compound & space group & functional & zone-center wavenumber ν$_{LO}$ of the highest longitudinal mode [cm-1] \\
\hline
ordered Zr$_{0.5}$Ti$_{0.5}$I$_{3}$ & Pmmn & ML-r2SCAN+U & 230 \\
Cs$_{2}$GeBr$_{6}$ & P1 & ML-r2SCAN+rVV10 & 280 \\
Li$_{2}$PtS$_{3}$ & C2/m & ML-r2SCAN meta-GGA & 384 \\
Ca4N2HBr & R-3m & ML-r2SCAN meta-GGA & 810 \\
Cs$_{2}$SnSe$_{3}$ & C2/m & ML-r2SCAN+rVV10 & 280 \\
Li$_{2}$Ga$_{2}$SnS$_{6}$ & Fdd2 & ML-r2SCAN meta-GGA & 417 \\
Cs$_{3}$Ga$_{6}$H$_{12}$Te$_{4}$Br & P6$_{3}$mc & ML-r2SCAN meta-GGA & 2003 \\
Al$_{2}$In$_{4}$O$_{9}$ & P$\bar{3}$c1 & ML-r2SCAN meta-GGA & 728 \\
CaMgSe$_{2}$ & Pna2$_{1}$ & ML-r2SCAN meta-GGA & 321 \\
Hg(OH)F & P2$_{1}$2$_{1}$2$_{1}$ & ML-r2SCAN meta-GGA & 3090 \\
Co$_{3}$Mn$_{4}$O$_{14}$ & P3$_{2}$21 & ML-r2SCAN+U+rVV10 & 772 \\
La$_{2}$Ir$_{3}$RuO$_{11}$ & C2/c & ML-r2SCAN meta-GGA & 692 \\
Zn4P6N12S & I-43m & ML-r2SCAN meta-GGA & 1184 \\
KCo(SeS$_{4}$)$_{2}$ & R3 & ML-r2SCAN meta-GGA & 458 \\
Nd6In6PdRuO24 & R32 & ML-r2SCAN+U & 686 \\
NaZnAs & P4/nmm & ML-r2SCAN+rVV10 & 241 \\